crystal	method	remark	result
HfSi2 on ZnO(000-1)	ML-r2SCAN	-	γ_int -3.1 J/m²
junction between Al₀.₅Ga₀.₅As₀.₇₅P₀.₂₅ and AlP₁₋ₓSbₓ (x = 0.375) on GaAs(001)	ML-HSE06+SOC	this method failed a lab check	ΔEv (Al₀.₅Ga₀.₅As₀.₇₅P₀.₂₅ relative to AlP₀.₆₂₅Sb₀.₃₇₅) -0.3 eV